Crystal & Space group & Functional & Result \\
\hline
Ba2CeNbO6 & C2/m & ML-r2SCAN+U & hole effective mass 21.0 m₀ \\
Mg$_{2}$Ti$_{3}$CuBi$_{3}$O$_{12}$ & Fm-3m, #225 & ML-r²SCAN & hole effective mass 7.8 m₀ \\
TiSn$_{2}$S$_{6}$ & P4$_{2}$/mnm, #136 & an ML model of a calculation of effective masses (r2SCAN on HSE06's structure, without spin-orbit coupling) & ⟨m$_{h}$*⟩ 0.73 m₀ \\
CaP2S4 & P1 & ML-r2SCAN+rVV10 & hole effective mass 1.93 m₀ \\
KBeCl$_{3}$ & C2/m, #12 & ML-r2SCAN+rVV10 & hole effective mass 3.9 m₀ \\
Sr$_{5}$(PaO$_{4}$)$_{3}$F & P6$_{3}$/m, #176 & ML-r²SCAN & hole effective mass 3.6 m₀ \\
lithium strontium aluminum fluoride (LiSrAlF$_{6}$) & Pna2$_{1}$, #33 & ML-r²SCAN & hole effective mass 20.3 m₀ \\
Ni$_{3}$Sc$_{2}$(SeO$_{3}$)$_{6}$ & P2$_{1}$/c, #14 & ML-r²SCAN & hole effective mass 12.4 m₀ \\
BaBi$_{2}$O$_{6}$ & Fddd, #70 & ML-r²SCAN & hole effective mass 4.5 m₀ \\
BaCoTeO$_{6}$ & P312, #149 & ML-r2SCAN+U & hole effective mass 6.2 m₀ \\
Na$_{3}$MgHg$_{2}$Cl$_{9}$ & P-3m1, #164 & ML-r²SCAN & hole effective mass 1.81 m₀ \\
K$_{2}$ReI$_{4}$Br$_{2}$ & C2/m, #12 & ML-r2SCAN+rVV10 & hole effective mass 1.23 m₀ \\
NaUF$_{5}$ & I4$_{1}$/a, #88 & ML-r2SCAN+U & hole effective mass 29.7 m₀ \\
K$_{2}$Nb$_{3}$In$_{9}$Cu$_{2}$S$_{20}$ & C2/c, #15 & ML-r2SCAN+rVV10 & hole effective mass 3.4 m₀ \\
InRhO3 & R-3 & ML-r2SCAN+U & hole effective mass 3.9 m₀ \\
K$_{2}$SrSb$_{12}$O$_{12}$ & P2/c, #13 & ML-r²SCAN & hole effective mass 1.22 m₀ \\
CdSnHgTe2S & P4mm & ML-r2SCAN+rVV10 & hole effective mass 0.39 m₀ \\
Bi$_{7}$ScSi$_{6}$O$_{24}$ & P-1, #2 & ML-r²SCAN & hole effective mass 4.0 m₀ \\
PbMg38O39 & I4/m & ML-r²SCAN & hole effective mass 2.84 m₀ \\
SrPtH$_{2}$Cl$_{8}$ & P-1, #2 & ML-r2SCAN+rVV10 & hole effective mass 3.9 m₀ \\
C$_{12}$H$_{10}$CoN$_{2}$O$_{6}$ & C2/c, #15 & ML-r2SCAN+rVV10 & hole effective mass 19.2 m₀ \\
GaCuAgHg$_{2}$F$_{11}$ & P-31m, #162 & ML-r²SCAN & hole effective mass 5.6 m₀ \\
Cs$_{2}$GeOSeCr & C2/m, #12 & ML-r2SCAN+rVV10 & hole effective mass 3.4 m₀ \\
KMgIrCl$_{6}$ & P-31c, #163 & ML-r2SCAN+rVV10 & hole effective mass 7.9 m₀ \\